Estimates for ideal, clean interfaces

Compound  Functional  Remark  Interface separation energy [J m⁻²]
TiRu(100) on Ga4GeO8(20-1)  ML-estimated r2SCAN+rVV10  this method failed a lab check: work of separation  1.78
Nb(110) on ScPO4(110)  ML-estimated r2SCAN+rVV10  this method failed a lab check: work of separation  1.44
WB2(0001) on IrSi(101)  ML-estimated r2SCAN+rVV10  -  4.85
Pbcn Mo2C(101) on P-3m1 Pr2O3(01-11)  ML-estimated r2SCAN+rVV10  this method failed a lab check: work of separation  2.09
TiSi2(111) [Fddd] on CdAs2(100)  ML-estimated r2SCAN+rVV10  this method failed a lab check: work of separation  0.95
Mo2N(001) on TaC(100)  ML-estimated r2SCAN+rVV10  -  4.57
YCu5(11-21) on V3Ge(110)  ML-estimated r2SCAN+rVV10  -  3.71
Fm-3m CaO(100) on I41/a SrAu2O4(110)  ML-estimated r2SCAN+rVV10  -  1.32